Surrogate-model predictions for materials that may not exist (not first-principles results).

Task: estimate the ML-r²SCAN+rVV10 result for I4/mcm TiSb2(101) on P63/mmc Lu(0001).
Answer: shortest interfacial contact distance 2.88 Å

Q: What does ML-r²SCAN+rVV10 and r²SCAN give for Sr2CaGeS4 (P2/m)?
A: The frequency of the strongest IR mode is 151 cm⁻¹.